ML-r2SCAN+rVV10 gives the interface between Ru (0001) and NiSi$_{2}$ (111) (fluorite type) (remark: this method failed a lab check) a work of adhesion (at most twice the metal's surface energy) of 4.10 J/m².

ML-r2SCAN+rVV10 gives the interface between La (001) and V-terminated V$_{2}$AlC (0001) (211 MAX type) (remark: this method failed a lab check) a work of adhesion (at most twice the metal's surface energy) of 1.69 J/m².

ML-r2SCAN+rVV10 predicts that the interface between Zn (0001) and Zr-terminated ZrB$_{2}$ (0001) (aluminium diboride type) (remark: this method failed a lab check) has a work of adhesion (at most twice the metal's surface energy) of 1.16 J/m².

ML-r2SCAN+rVV10 predicts that the interface between Rh (111) and Ti-terminated Ti$_{2}$AlC (0001) (211 MAX type) (remark: this method failed a lab check) has a work of adhesion (at most twice the metal's surface energy) of 5.5 J/m².